# Values estimated by a neural network (not first-principles results)

AlAs0.875P0.125/AlP on GaAs(001) by ML-HSE06 with spin–orbit coupling (remark: this method failed a lab check) → VBO (first layer − the second layer) 0.3 eV